Surrogate-model predictions.

## Ti2Mn2Al2Zn3Cd3 (C2)
ML-r²SCAN results
mean sound speed: 2.9 km/s

## B3H9Br2N (P21/c, No. 14)
ML-r2SCAN+rVV10 results
mean sound speed: 1.7 km/s

## Sc2La2SrO7 (P42/mnm, No. 136)
ML-r²SCAN results
mean sound speed: 4.0 km/s

## Sc2W3Si4 (Pnma)
ML-r²SCAN results
mean sound speed: 4.0 km/s

## Y8NTe3S3 (Cmmm, No. 65)
ML-r2SCAN+rVV10 results
mean sound speed: 3.2 km/s

## Ca16Y5U5Se2 (P-3m1)
ML-r²SCAN results
mean sound speed: 2.4 km/s

## MnHfTe2O8 (P21/m, No. 11)
ML-r2SCAN+U results
mean sound speed: 2.8 km/s

## Rh2ZnO4 (R-3m, No. 166)
ML-r²SCAN results
mean sound speed: 3.1 km/s

## Zn5Pd4Ca2 (Fmmm, No. 69)
ML-r²SCAN results
mean sound speed: 2.5 km/s

## Mg2P2Sn6 (P21/c, No. 14)
ML-r²SCAN results
mean sound speed: 2.2 km/s

## C12H8Cl2B4Ni (P21/c, No. 14)
ML-r2SCAN+rVV10 results
mean sound speed: 2.6 km/s

## In2Cr5AlO12 (P-43m, No. 215)
ML-r2SCAN+U results
mean sound speed: 4.4 km/s

## PdTiDySbAs (P4/nmm, No. 129)
ML-r²SCAN results
mean sound speed: 2.4 km/s

## Hf6B5 (C2/m, No. 12)
ML-r²SCAN results
mean sound speed: 3.7 km/s

## SnPtCoO6 (P42nm, No. 102)
ML-r2SCAN+U results
mean sound speed: 3.7 km/s

## Mg2PtIrBa6 (R3, No. 146)
ML-r²SCAN results
mean sound speed: 1.4 km/s

## ScOCl (P42/m, No. 84)
ML-r2SCAN+U results
mean sound speed: 3.2 km/s

## AlDySeO2 (P21, No. 4)
ML-r²SCAN results
mean sound speed: 3.1 km/s

## AuPd2Mg6N3 (P-6m2, No. 187)
ML-r²SCAN results
mean sound speed: 3.2 km/s

## AgGa3Mg2B3AsN7 (P-1, No. 2)
ML-r²SCAN results
mean sound speed: 3.7 km/s

## Li4MgN2 (C2/m)
ML-r²SCAN results
mean sound speed: 5.6 km/s

## Ga4Ag2Ba3 (P6/mmm, No. 191)
ML-r²SCAN results
mean sound speed: 1.9 km/s

## Y3SiGeBi4 (P-3m1, No. 164)
ML-r2SCAN+rVV10 results
mean sound speed: 2.0 km/s

## Mn4Be3Si3S12Se (P-43n, No. 218)
ML-r2SCAN+U results
mean sound speed: 3.6 km/s